Machine-learning estimates, not calculations

{"formula": "diamond (carbon)", "case": "C_i–O_i center", "xc": "estimated hybrid DFT (HSE06)", "E_b (neutral defects, energy cost of separating the pair) [eV]": 3.45}
{"formula": "beta-Ga2O3", "sg": "C2/m", "case": "Be on Ga's site next to P on O's site", "xc": "ML-hybrid DFT (HSE06)", "remark": "shallow levels aren't counted", "trap depth E_c − E_t (+4/+2) [eV]": 2.19}
{"formula": "α-quartz silicon(IV) oxide", "case": "V_Si–C_i center", "xc": "surrogate hybrid DFT (HSE06)", "E_b ((V_Si-C_i) (q = -1) from V_Si (q = -1) + C_i (q = 0), energy cost of separating the pair) [eV]": 6.3}
{"formula": "wurtzite gallium mononitride", "case": "Sc_Ga–Na_i center", "xc": "estimated hybrid DFT (HSE06)", "E_b (E_F at the CBM, energy cost of separating the pair) [eV]": 0.11}
{"formula": "monoclinic HfO2", "sg": "P21/c", "case": "Re on Hf's site next to W on Hf's site", "xc": "ML-predicted hybrid DFT (HSE06)", "E_b (neutral defects, energy cost of separating the pair) [eV]": 0.13}
{"formula": "tetragonal HfSiO4 (hafnium(IV) silicate)", "sg": "I41/amd, No. 141", "case": "Mo_Hf–Na_i center", "xc": "estimated hybrid DFT (HSE06)", "remark": "shallow levels aren't counted", "trap level E_t − E_v (+3/+2) [eV]": 2.15}
{"formula": "monoclinic InGaZnO4 (indium gallium zinc oxide)", "sg": "P2/m, No. 10", "case": "Y_In–Zn_Ga center, alloy in an ordered configuration", "xc": "ML-hybrid DFT (HSE06)", "remark": "shallow levels aren't counted", "donor ionization energy (+1/0) [eV]": 2.87}
{"formula": "zinc-blende Si0.5Ge0.5", "sg": "F-43m, No. 216", "case": "As_Si–O_Ge center, alloy in an ordered configuration", "xc": "ML-predicted hybrid DFT (HSE06)", "E_b (neutral defects, energy cost of separating the pair) [eV]": 1.45}
{"formula": "α-Al2O3", "sg": "R-3c", "case": "Ca on Al's site next to Hf on Al's site", "xc": "ML-estimated hybrid DFT (HSE06)", "E_b ((Ca_Al-Hf_Al) (q = +1) from Ca_Al (q = 0) + Hf_Al (q = +1), energy cost of separating the pair) [eV]": 0.4}
{"formula": "alpha-quartz germanium(IV) oxide", "case": "O self-interstitial paired with an interstitial vanadium atom", "xc": "surrogate hybrid DFT (HSE06)", "E_b ((O_i-vanadium_i) (q = +2) from O_i (q = 0) + vanadium_i (q = +2), energy cost of separating the pair) [eV]": 0.8}
{"formula": "rutile tin(IV) oxide", "case": "Ge_Sn–H_i center", "xc": "ML-estimated hybrid DFT (HSE06)", "E_b ((Ge_Sn-H_i) (q = +1) from Ge_Sn (q = 0) + H_i (q = +1), energy cost of separating the pair) [eV]": 0.21}
{"formula": "trigonal La2O3 (lanthanum sesquioxide)", "sg": "P-3m1, No. 164", "case": "vacancy-mediated P diffusion on the O sublattice, hexagonal, 1- charge state", "xc": "surrogate DFT (r2SCAN)", "migration barrier [eV]": 1.97}
{"formula": "cubic CaF2 (calcium difluoride)", "sg": "Fm-3m, No. 225", "case": "Sb diffusing interstitially, fluorite-type, 1- charge state", "xc": "ML-hybrid DFT (HSE06)", "migration barrier [eV]": 0.69}
{"formula": "zinc-blende boron nitride", "case": "Ca_B–Cd_B center", "xc": "surrogate hybrid DFT (HSE06)", "E_b ((Ca_B-Cd_B) (q = +2) from Ca_B (q = +1) + Cd_B (q = +1), energy cost of separating the pair) [eV]": 0.96}
{"formula": "hexagonal ZnO (zinc monoxide)", "sg": "P63mc, No. 186", "case": "vacancy-mediated Zr diffusion on the Zn sublattice, wurtzite, neutral charge state", "xc": "ML-predicted DFT (r2SCAN)", "migration barrier [eV]": 1.62}
{"formula": "ZrO2", "sg": "P42/nmc", "case": "Re migration by the vacancy mechanism, tetragonal, on Zr's site, paired with a vacancy of Zr, charge -3", "xc": "ML-estimated DFT (r2SCAN)", "migration barrier [eV]": 3.42}